Estimates from a network trained on simulations for real and hypothetical materials (not calculations).

formula & symmetry & system & functional & result \\
\hline
WB & Pnma & boron diffusion via vacancies, path: the easiest & ML-r²SCAN on a learned potential's paths & diffusion barrier 1.0 eV \\
BaSn5 & P6/mmm & - & ML-r2SCAN meta-GGA & bulk modulus B 40 GPa \\